{"compound": "BaNaYFe2O7", "space_group": "Fmm2", "method": "ML-r2SCAN", "bulk modulus [GPa]": 147}
{"compound": "C18H14CuN8", "space_group": "P-1, triclinic", "method": "ML-r2SCAN+rVV10", "bulk modulus [GPa]": 10}
{"compound": "Ba5CaGa", "space_group": "P2_1/m, monoclinic", "method": "ML-r2SCAN+rVV10", "bulk modulus [GPa]": 9}
{"compound": "Al4Pt3Sn", "space_group": "R3, rhombohedral", "method": "ML-r2SCAN", "bulk modulus [GPa]": 157}